{"formula": "Cr(110)/single-layer ZrSe3 contact", "xc": "ML-r2SCAN+rVV10 with HSE06 band edges", "remark": "this method failed a lab check", "Schottky barrier height for electrons [eV]": 0.09}
{"formula": "triclinic B4H4O5N", "sg": "P-1", "xc": "ML-r2SCAN+rVV10", "effective mass of a hole (m*h) [m₀]": 8.4}
{"formula": "a-Ba0.6Ta0.4O1.6 on a GaSb substrate", "xc": "ML-r2SCAN with hybrid band edges", "remark": "a learned potential made the glass; this method failed a lab check", "CBM of Ba0.6Ta0.4O1.6 relative to GaSb [eV]": 2.15}
{"formula": "triclinic Ce3MnO6", "sg": "P-1", "xc": "ML-r2SCAN", "compression modulus [GPa]": 124}
{"formula": "triclinic CuFeGaO4", "sg": "P-1", "xc": "ML-r2SCAN+U", "me* [m₀]": 8.3}
{"formula": "HfZrNbAl", "sg": "Amm2", "case": "(001) surface", "xc": "ML-r2SCAN", "work function Φ [eV]": 3.94}
{"formula": "triclinic Ba2SrLiIr2", "sg": "P1", "xc": "ML-r2SCAN+rVV10", "compression modulus [GPa]": 29.9}
{"formula": "tetragonal AgIn3H", "sg": "P4/nmm", "xc": "ML-r2SCAN", "estimated band-gap energy [eV]": 0.00}